Surrogate-model predictions

At the ML-estimated r2SCAN+rVV10 level, cubic K2Se(110) with an orthorhombic Si2N2O(100) overlayer shows an interfacial work of separation of 1.31 J/m².
At the ML-estimated r2SCAN+rVV10 level, cubic Cs2PbCl6(111) with a rhombohedral Sb2Te3(0001) overlayer shows an interfacial work of separation of 0.24 J/m².
According to ML-estimated r2SCAN+rVV10, tetragonal Y2BiO2(101) with a hexagonal Hf(10-11) overlayer has an interfacial work of separation of 2.4 J/m².
At the ML-estimated r2SCAN+rVV10 level, orthorhombic Sr3Sn2O7(100) with a tetragonal AlGaAs2(001) [zincblende (100)] overlayer shows an interfacial work of separation of 1.08 J/m².